These calculated values have been blurred a little, so none is exact.

The ΔG_seg (bulk → GB) for nitrogen in nickel at 650 K, according to approximate DFT-r2SCAN, is -0.71 eV.
In the case of In on Hf's site next to Ti on Hf's site in monoclinic HfO2 (P21/c), the association energy for (In_Hf–Ti_Hf)[2−] from In_Hf[1−] + Ti_Hf[1−] (energy cost of separating the pair) from approximate DFT-HSE06 is about 0.0 eV.
Going by approximate DFT-HSE06, the metastable E_CBM - E(2−/3−) for the B-Ge pair (B_Si–Ge_Si) in quartz (silicon(IV) oxide) (P3_221) (remark: the host may rearrange around B_Si–Ge_Si(-3); some electrons of B_Si–Ge_Si(-3) may be the host's own; B_Si–Ge_Si(-3) may not be converged) should be 1.58 eV.
The entry for β-Al0.75In0.25GaO3/β-Al0.75Ga1.25O3 (substrate: β-Ga2O3(010)) records the approximate dielectric-dependent hybrid + SOC Ec(second layer) - Ec(first layer) as about 0.54 eV.
Note that the approximate r²SCAN+rVV10 with HSE06 band edges Ev(film) - Ev(substrate) for F-43m CdS(100) on P212121 BaGeO3(001) is about 1.8 eV.
In the approximate DFT-r2SCAN description of vacancy-mediated In diffusion on the Al sublattice in aluminium, the vacancy formation energy (VFE) is about 1.05 eV.
